ML-r2SCAN meta-GGA predicts that Ru₂In₃ (I4/mmm, #139) has a largest gap in the phonon spectrum of 0 cm⁻¹.
ML-r²SCAN+rVV10 predicts that Sb(0001) on Ta-ended Ta2B(001) (CuAl2 structure) (remark: this method failed a lab check) has a work of adhesion (capped at twice the metal surface energy) of 0.62 J m⁻².